Surrogate-model predictions

crystal; symmetry; case; method; remark; result
cubic boron arsenide; -; carbon–germanium complex (C_B–Ge_B); ML-HSE; shallow levels aren't counted; charge-state transition level (2+/+) referenced to the VBM 0.93 eV
zinc blende gallium phosphide; F-43m; potassium–vacancy complex (K_Ga–V_Ga); ML-estimated HSE; -; pairing energy (K_Ga²⁻ + V_Ga³⁻ -> (K_Ga-V_Ga)⁵⁻, energy released on pairing) -1.23 eV
4H-SiC; P63mc; As on Si's site next to O on Si's site; ML-HSE; shallow levels aren't counted; charge-state transition level (3+/2+) referenced to the VBM 0.1 eV
cubic yttrium oxide; -; cadmium–niobium complex (Cd_Y–Nb_Y); ML-estimated HSE; shallow levels aren't counted; acceptor ionization energy (0/-) 4.43 eV
β-silicon nitride; -; migration of the indium interstitial, 3+ charge state; surrogate r²SCAN; -; migration barrier 0.15 eV
diamond cubic silicon; Fd-3m; hydrogen–potassium complex (H_i–K_i); surrogate HSE; shallow levels aren't counted; charge-state transition level (2+/0) referenced to the VBM 0.19 eV
gallium antimonide-I; -; arsenic–chlorine complex (As_Ga–Cl_Sb); ML-estimated HSE; -; pairing energy (As_Ga⁰ + Cl_Sb⁺ -> (As_Ga-Cl_Sb)⁺, energy released on pairing) 1.1 eV
Cu2O; Pn-3m; Bi migration by the interstitial mechanism, cuprite, charge +3; ML-estimated r²SCAN; -; migration barrier 0.8 eV
wurtzite gallium nitride; -; vacancy-assisted diffusion of substitutional chlorine on nitrogen sites, 3+ charge state; ML-estimated r²SCAN; -; migration barrier 3.95 eV
2H-tungsten disulfide; P6_3/mmc; copper–fluorine complex (Cu_W–F_i); ML-predicted HSE; -; pairing energy (Cu_W⁰ + F_i⁻ + h⁺ -> (Cu_W-F_i)⁰, energy released on pairing) 0.42 eV
ZB gallium arsenide; -; copper–lanthanum complex (Cu_Ga–La_Ga); ML-predicted HSE; -; pairing energy (neutral defects, energy released on pairing) 0.25 eV
w-aluminum nitride; -; phosphorus–vacancy complex (P_Al–V_N); ML-HSE; shallow levels aren't counted; charge-state transition level (+/0) referenced to the VBM 3.83 eV
theta-Al2O3; C2/m; Ga on O's site next to Ge on Al's site; ML-HSE; shallow levels aren't counted; charge-state transition level (6+/4+) referenced to the VBM 0.56 eV
c-boron nitride; -; calcium–sulfur complex (Ca_B–S_N); surrogate HSE; shallow levels aren't counted; charge-state transition level (+/0) referenced to the VBM 0.9 eV
alpha-quartz SiO2; P3221; C on O's site next to O on Si's site; ML-predicted HSE; -; pairing energy (C_O⁰ + O_Si⁰ -> (C_O-O_Si)⁰, energy released on pairing) 4.8 eV
Si2N2O; Cmc21; interstitial Cr next to interstitial vanadium (V, which isn't a vacancy); ML-estimated HSE; shallow levels aren't counted; acceptor ionization energy (0/-) 5.25 eV
alpha-quartz germanium dioxide; P3_121; carbon–hydrogen complex (C_Ge–H_i); ML-estimated HSE; shallow levels aren't counted; charge-state transition level (+/-) referenced to the VBM 4.52 eV
C (carbon); Fd-3m; nitrogen–platinum complex (N_C–Pt_C); ML-estimated HSE; -; pairing energy (n-type limit, E_F = E_c, energy released on pairing) 2.43 eV
monoclinic ZrO2; P21/c; Ge on Zr's site next to interstitial vanadium (V, which isn't a vacancy); ML-predicted HSE; -; pairing energy (neutral defects, energy released on pairing) 1.66 eV
zinc blende ZnTe; -; migration of the tantalum interstitial, 5+ charge state; ML-estimated r²SCAN; -; migration barrier 1.9 eV
zircon-type hafnium silicate; -; migration of the manganese interstitial, 3+ charge state; ML-predicted r²SCAN; -; migration barrier 0.71 eV
rutile tin dioxide; P4_2/mnm; selenium–tantalum complex (Se_O–Ta_Sn); surrogate HSE; shallow levels aren't counted; charge-state transition level (3+/+) under the CBM 2.1 eV
zinc-blende ZnS; F-43m; Li on Zn's site next to Zn on S's site; ML-estimated HSE; -; pairing energy (neutral defects, energy released on pairing) 2.73 eV
ordered Hf0.5Zr0.5O2; Pc; lithium–yttrium complex (Li_Zr–Y_Hf), an ordered alloy; surrogate HSE; -; pairing energy (Li_Zr⁺ + Y_Hf⁰ -> (Li_Zr-Y_Hf)⁺, energy released on pairing) 1.17 eV